Properties predicted by machine learning for materials that may not exist (not simulated directly):

Calculations on YSc3B2 (P6_422) with ML-DFT (r2SCAN) yield a plasma energy of 1.82 eV.

With ML-DFT (r2SCAN), we obtain for Mn2Nb4V3 (P2/m) a bulk modulus K of 135 GPa.

With ML-r2SCAN+rVV10, we obtain for BaSiTeS glass (atomic ratio Ba:Si:Te:S = 35:10:41:14) (remark: a learned potential made the glass) a formation energy of -1.24 eV/atom.

Calculations on RaZrSe3 (Pnma) with ML-DFT (r2SCAN) yield a ΔEf of -1.91 eV/atom.

With ML-DFT (r2SCAN), we obtain for Ti2V4Al3 (C2/m) a bulk modulus K of 114 GPa.

Calculations on KNbO3 (R3c) with ML-DFT (r2SCAN) yield an optical dielectric constant of 4.73.

With ML-DFT (r2SCAN), we obtain for Rh6BSb2 (C2/m) an elastic shear modulus of 64 GPa.

Calculations on Al_Sn in Ta2RuPtSn2 (I-42d) with ML-r2SCAN with HSE06 band edges (remark: further charges may be stable) yield a transition level ε(1−/0) measured from the VBM of 0.01 eV.

Calculations on Sc3RuC4 on N-terminated diamond(111) with ML-r2SCAN with HSE06 band edges (remark: this method failed a lab check) yield an Ec − EF at the interface of 1.58 eV.

Calculations on the (001) surface of Fr3CeF6 (C2/m) (from the bulk band edges) with ML-r2SCAN+U yield an ionization potential of 2.50 eV.

With ML-DFT (r2SCAN), we obtain for a TiV electrode on a-Al2O3, with 2 O/nm² at the interface (remark: a learned potential made the glass; this method failed a lab check) a metal gate effective work function of 3.70 eV.

With ML-DFT (r2SCAN), we obtain for the (11-20) surface of NaCaBN2 (P3m1) a surface formation energy of 0.85 J/m².

Calculations on LaF3 (Pnma) with ML-DFT (r2SCAN) yield a static k value of 13.5.

With ML-r2SCAN+rVV10, we obtain for AgGa5Se8 (C2) a ΔEf of -0.63 eV/atom.

With ML-DFT (r2SCAN), we obtain for Ca3Ga3SiGeIr (P6_3/mmc) a plasma energy of 3.23 eV.

Calculations on the (001) facet of BaNiGa6 (P4/mmm) with ML-DFT (r2SCAN) yield a WF of 2.35 eV.